Crystal, Method, Remark, Work of separation [J/m²]
Im-3m Ta(111)/P-3m1 CaCd2Sb2(0001) interface, ML-r2SCAN+rVV10, this method failed a lab check, 2.5
Cmcm Ta3N5(001)/Cmc21 Ge2ON2(100) interface, ML-r2SCAN+rVV10, this method failed a lab check, 2.4
P6/mmm AlB2(0001)/Pnna GeAsSe(001) interface, ML-r2SCAN+rVV10, this method failed a lab check, 0.5
P63/mmc Er(0001)/Fm-3m NaCl(100) interface, ML-r2SCAN+rVV10, this method failed a lab check, 0.5
Fm-3m TiC(100)/Fm-3m KF(100) interface, ML-r2SCAN+rVV10, this method failed a lab check, 0.4
"Fd-3m La2Zr2O7(110)/I-42d AgAlTe2(101) interface, coincidence cell 2", ML-r2SCAN+rVV10, this method failed a lab check, 0.7
Fm-3m Cu(100)/I4/mmm Bi2O2Te(103) interface, ML-r2SCAN+rVV10, this method failed a lab check, 1.5
P6222 CrSi2(10-10)/Ia-3 La2O3(110) interface, ML-r2SCAN+rVV10, this method failed a lab check, 1.9
Pm-3m CoAl(110)/Pa-3 MgSe2(100) interface, ML-r2SCAN+rVV10, this method failed a lab check, 1.7
Fm-3m TbTe(100)/Pm-3m SrZrO3(100) interface, ML-r2SCAN+rVV10, this method failed a lab check, 1.0
Pm-3m Ti3InN(100)/Fd-3m SrPd2(110) interface, ML-r2SCAN+rVV10, this method failed a lab check, 3.0
P6/mmm TaB2(10-11) on I41/amd YVO4(100), ML-r2SCAN+rVV10, this method failed a lab check, 1.0
Cmcm ZrSi2(010)/Cmce Ba5Sb4(001) interface, ML-r2SCAN+rVV10, this method failed a lab check, 1.2
"P63/mmc Zn(10-10)/P-4m2 AlInP2(100) [zincblende (110)] interface, coincidence cell 2", ML-r2SCAN+rVV10, this method failed a lab check, 1.0
Pm-3m ScPt3(111)/Fd-3m LiGa(110) interface, ML-r2SCAN+rVV10, this method failed a lab check, 3.1
"I4/m Ti5Se4(110) on Fm-3m Au(110), fit 2", ML-r2SCAN+rVV10, this method failed a lab check, 1.4
I-42d CdSiAs2(110)/P21 Te2O5(001) interface, ML-r2SCAN+rVV10, this method failed a lab check, 1.1
P21/m ZrTe3(001)/I-42d CuGaSe2(110) interface, ML-r2SCAN+rVV10, this method failed a lab check, 0.3
Fm-3m HfB12(110)/P63/mmc BN(0001) interface, ML-r2SCAN+rVV10, this method failed a lab check, 0.4
Fd-3m Ge(100)/R-3m Bi2Te2S(0001) interface, ML-r2SCAN+rVV10, this method failed a lab check, 0.5
C2/m SrBi2O4(100)/Pna21 CdP2(100) interface, ML-r2SCAN+rVV10, this method failed a lab check, 0.4
P6/mmm SrPd5(0001)/Fm-3m NbC(100) interface, ML-r2SCAN+rVV10, this method failed a lab check, 2.8
P-3m1 Ag2BaS2(0001)/Fdd2 Sr3P4(010) interface, ML-r2SCAN+rVV10, this method failed a lab check, 1.0
Fm-3m Ca(111)/I4/mmm PbF4(001) interface, ML-r2SCAN+rVV10, this method failed a lab check, 6.4